| compound | space group | case | theory | remark | result |
|---|---|---|---|---|---|
| Br4Cl2PdTl2 | C2/m | - | ML-r²SCAN+rVV10 | - | formation enthalpy with spin-orbit coupling -0.75 eV/atom |
| Mg2In2O5 | C2/m | - | ML-r2SCAN meta-GGA | - | real part of the refractive index 1.94 |
| GeNbO6Y | P42nm | T/K = 300 | ML-r2SCAN meta-GGA | - | heat-capacity-weighted mean anharmonic linewidth relative to frequency (%) 2.73 |
| PdGa8 | I4/mmm | - | ML-r2SCAN meta-GGA | - | C33 97 GPa |
| AsHg8La2 | Amm2 | - | ML-r2SCAN meta-GGA | - | ε″ (interband, 2 eV) 22.1 |
| IrNiCu | Imm2 | - | ML-r2SCAN meta-GGA | - | C_abs/V of a small sphere in water (700–1350 nm) 2.62 μm²/μm³ |
| AuCrMoPdY2 | P-1 | - | ML-r2SCAN meta-GGA | - | max. phononic bandgap width 5 cm^-1 |
| FO18Ru6Sr4 | I23 | - | ML-r2SCAN meta-GGA | - | transport spin polarization 10 % |
| Ca2Ni3PdSb4 | P-4m2 | - | ML-r2SCAN meta-GGA | - | worst-axis resistivity scaling figure of merit ρ_0 × λ 22.1 ×10⁻¹⁶ Ω m² |
| MgNiO4Pd | Imma | - | ML-r²SCAN+U | - | negative ratio of transverse to axial strain 0.340 |
| O8TbZr6 | C2/m | - | ML-r2SCAN meta-GGA | - | maximum plasma frequency 3.48 eV |
| Ti2Nb4Ga5 | Ibam | - | ML-r2SCAN meta-GGA | - | R(550 nm) 53.0 % |
| AuHfIr2 | Fm-3m | - | ML-r2SCAN meta-GGA | - | ε″ (interband, 0.5 eV) 48 |
| HfP2Ti | P-3m1 | - | ML-r2SCAN meta-GGA | - | worst-axis resistivity scaling figure of merit ρ_0 × λ 32.1 ×10⁻¹⁶ Ω m² |
| O2Ra2Se2Sn | C2/m | T/K = 300 | ML-r2SCAN meta-GGA | - | polycrystalline lattice thermal conductivity (100 nm grain size) 1.84 W/(m·K) |
| antimony sesquioxide | C2/c | - | ML-r²SCAN+U and HSE06 | - | reflectance in the transparent region below the gap 0.128 |
| Cu7S4Tl | P4/n | - | ML-r²SCAN + spin-orbit coupling | - | conduction-electron spin splitting 0.0 meV |
| GePo | P63/mmc | - | ML-r2SCAN meta-GGA | - | square root of the mean-square Fermi velocity 7.74 ×10⁵ m/s |
| melt-quenched amorphous Ge43S44Si13 | - | - | ML-r²SCAN+rVV10 | a learned potential made the glass | bond length averaged over all bonds 2.330 Å |
| Ag3Al3La3Sb7 | P-1 | T/K = 300 | ML-r2SCAN meta-GGA | - | median velocity of the phonons responsible for heat conduction 1.75 km/s |
| Cd7Ge3S11Se9Zn6 | Cm | neutral Cd vacancy (V_Cd), Cd-rich growth conditions | ML-r2SCAN meta-GGA | - | unrelaxed E_form 3.50 eV |
| Co2Pt | Cm | - | ML-r2SCAN meta-GGA | - | degree of spin polarisation at the Fermi energy -64 % |
| Rb4S9Sn3Sr | R3 | - | ML-r²SCAN+rVV10 and r²SCAN | - | highest piezoelectric harvester figure of merit 0.61 GPa |
| titanium(IV) oxide | Pm-3m | O vacancy (V_O) | ML-r²SCAN, against HSE06's band edges | - | depth ΔE of the deepest defect level from the closer of E_c and E_v 0.64 eV |